Surrogate-model predictions for known or invented materials (not simulated directly):

Formula & Symmetry & Case & Method & Remark & Result \\
\hline
orthorhombic AgInSe$_{2}$ & Pnma & fluorine at an interstitial site, defect formation energy minimized over growth conditions & ML-r2SCAN+rVV10 with HSE06 band edges & further charges may be stable & midgap formation energy 0.8 eV \\
CdS0.1875Te0.8125/InSb on CdTe(001) & - & - & ML-HSE06 + spin-orbit coupling & this method failed a lab check & hole barrier from the first layer into the second layer -0.7 eV \\
monoclinic Fe$_{2}$Ga$_{4}$Zr$_{3}$ & C2/m & (201) face & ML-r2SCAN & - & workfunction 4.0 eV \\
film of rhombohedral KNdTe$_{2}$ (10$\bar{1}$4) on tetragonal copper gallium sulfide (101) & - & - & ML-r2SCAN+rVV10 & this method failed a lab check & W$_{sep}$ 0.6 J/m^2 \\